Machine-learning estimates, not calculations

{"formula": "β-Si3N4", "sg": "P6_3/m", "case": "migration of the Fe interstitial, q=+3", "xc": "surrogate r²SCAN", "migration barrier [eV]": 0.4}
{"formula": "beta-Ga2O3", "sg": "C2/m", "case": "Na–F defect pair (Na_{Ga}–F_{O})", "xc": "estimated HSE", "remark": "shallow levels aren't counted", "(1+/2+) charge transition level below the CBM [eV]": 4}
{"formula": "GaSb", "sg": "F-43m", "case": "Ru migration by the interstitial mechanism, zinc-blende, charge +2", "xc": "ML-HSE", "migration barrier [eV]": 1.09}
{"formula": "cubic In2O3", "case": "Mg–La defect pair (Mg_{In}–La_{In})", "xc": "surrogate HSE", "remark": "shallow levels aren't counted", "(1-/0) charge transition level above the VBM [eV]": 1.01}